Machine-learning estimates, not calculations

formula  case  method  remark  result
θ-Al2O3  In_Al-N_i pair  ML-HSE06  shallow levels aren't counted  transition level above valence band (0/-1) 2.97 eV
4H-SiC  complex of S substituting for C and a Co_i interstitial  estimated HSE06  shallow levels aren't counted  transition level for +1/0 relative to the VBM 2.84 eV